Machine-learning estimates, not calculations

We ran ML-estimated DFT (r2SCAN) on Ge diffusing interstitially in zinc-blende gallium monophosphide (q=+2) and found that its migration barrier is 1.36 eV.
We ran ML-DFT (r2SCAN) on Si diffusing interstitially in polar orthorhombic hafnium(IV) oxide (q=-2) and found that its migration barrier is 1.02 eV.
When Ni diffusing interstitially in corundum aluminum(III) oxide (q=+1) is calculated with surrogate DFT (r2SCAN), the migration barrier is 2.07 eV.
When vanadium diffusing interstitially in bulk 2H-tungsten(IV) sulfide (q=+1) is calculated with ML-predicted DFT (r2SCAN), the migration barrier is 1.27 eV.
We ran ML-hybrid DFT (HSE06) on diffusion of the P_O-V_O complex in wurtzite beryllium monoxide (q=+1) and found that its migration barrier is 2.84 eV.
We ran estimated DFT (r2SCAN) on N migration by the interstitial mechanism in SrTiO3 [I4/mcm] (tetragonal, charge +1) and found that its migration barrier is 0.91 eV.
When N migration by the interstitial mechanism in GaSb [F-43m] (zinc-blende, charge -2) is calculated with ML-DFT (r2SCAN), the migration barrier is 1.1 eV.
When Zr diffusing interstitially in zinc-blende aluminium arsenide (q=+2) is calculated with ML-estimated DFT (r2SCAN), the migration barrier is 1.73 eV.
When B diffusing interstitially in bixbyite scandium sesquioxide (q=+1) is calculated with surrogate DFT (r2SCAN), the migration barrier is 1.51 eV.
When S migration by the interstitial mechanism in ZnSe [F-43m] (zinc-blende, charge 0) is calculated with surrogate DFT (r2SCAN), the migration barrier is 0.61 eV.
We ran ML-estimated hybrid DFT (HSE06) on As diffusing interstitially in ordered crystalline indium gallium zinc oxide (q=+5) and found that its migration barrier is 1.96 eV.
When Ba diffusing interstitially in anatase titanium(IV) oxide (q=+2) is calculated with ML-predicted hybrid DFT (HSE06), the migration barrier is 1.14 eV.
When Y migration by the vacancy mechanism in ZnO [P63mc] (wurtzite, on Zn's site, paired with a vacancy of Zn, charge -1) is calculated with surrogate hybrid DFT (HSE06), the migration barrier is 1.29 eV.
When diffusion of the Ge_Ca-V_Ca complex in fluorite-type calcium difluoride (q=-2) is calculated with surrogate hybrid DFT (HSE06), the migration barrier is 1.67 eV.
When vanadium diffusing interstitially in zinc-blende indium monophosphide (q=+3) is calculated with ML-estimated hybrid DFT (HSE06), the migration barrier is 1.46 eV.
We ran estimated DFT (r2SCAN) on C migration by the vacancy mechanism in Ga2O3 [C2/m] (β-phase, on O's site, paired with a vacancy of O, charge -2) and found that its migration barrier is 3.71 eV.
We ran surrogate DFT (r2SCAN) on Ti migration by the interstitial mechanism in HfSiO4 [I41/amd] (zircon-type, charge +1) and found that its migration barrier is 0.72 eV.
We ran surrogate DFT (r2SCAN) on Nb diffusing interstitially in ordered zinc-blende InGaAs2 (q=0) and found that its migration barrier is 0.97 eV.
When Ta diffusing interstitially in bulk 2H-moly disulfide (q=0) is calculated with ML-predicted DFT (r2SCAN), the migration barrier is 1.59 eV.
When Sc diffusing interstitially in wurtzite gallium mononitride (q=+1) is calculated with estimated DFT (r2SCAN), the migration barrier is 1.63 eV.
When diffusion of the Lu_C-V_C complex in diamond-cubic carbon (q=-2) is calculated with ML-predicted DFT (r2SCAN), the migration barrier is 9.11 eV.
We ran surrogate DFT (r2SCAN) on Fe diffusing interstitially in β-trisilicon tetranitride (q=+3) and found that its migration barrier is 0.54 eV.
When diffusion of the Sb_Si-V_Si complex in diamond-cubic elemental silicon (q=-2) is calculated with estimated DFT (r2SCAN), the migration barrier is 1.35 eV.
When Pd diffusing interstitially in rhombohedral lithium metatantalate (q=0) is calculated with ML-estimated hybrid DFT (HSE06), the migration barrier is 0.63 eV.